These calculated values have been blurred a little, so none is exact.

The table lists the approximate DFT (r2SCAN) vacancy formation energy (Evf) for vacancy-mediated zinc diffusion on the iridium sublattice in Ir as about 1.55 eV.
The value we adopt for the approximate DFT (r2SCAN) vacancy formation energy (Evf) of vacancy-mediated vanadium diffusion on the ruthenium sublattice in Ru is 2.4 eV.
Going by approximate DFT (r2SCAN), the vacancy formation energy (Evf) for vacancy-mediated tungsten diffusion on the gold sublattice in Au should be about 0.7 eV.
The approximate DFT (r2SCAN) prediction for the vacancy formation energy (Evf) of vacancy-mediated silver diffusion on the molybdenum sublattice in Mo is 3.2 eV.
Next is vacancy-mediated niobium diffusion on the tungsten sublattice in W, where approximate DFT (r2SCAN) puts the vacancy formation energy (Evf) at 3.5 eV.
Evaluating the vacancy formation energy (Evf) for vacancy-mediated indium diffusion on the silver sublattice in Ag with approximate DFT (r2SCAN) gives 0.53 eV.
For the vacancy formation energy (Evf) of vacancy-mediated germanium diffusion on the titanium sublattice in hcp Ti, approximate DFT (r2SCAN) yields about 2.2 eV.
For the vacancy formation energy (Evf) for vacancy-mediated zinc diffusion on the tungsten sublattice in W, the approximate DFT (r2SCAN) value is about 3.54 eV.
For a system consisting of vacancy-mediated germanium diffusion on the ruthenium sublattice in Ru, the approximate DFT (r2SCAN) vacancy formation energy (Evf) is about 3.49 eV.
The approximate DFT (r2SCAN) vacancy formation energy (Evf) for vacancy-mediated platinum diffusion on the titanium sublattice in hcp Ti is 2.59 eV.
For vacancy-mediated platinum diffusion on the gold sublattice in Au, approximate DFT (r2SCAN) gives the vacancy formation energy (Evf) as about 0.4 eV.
The approximate DFT (r2SCAN) prediction for the vacancy formation energy (Evf) of Ag migration by the vacancy mechanism in Cu (Fm-3m, fcc, on Cu's site, paired with a vacancy of Cu) is about 1.10 eV.
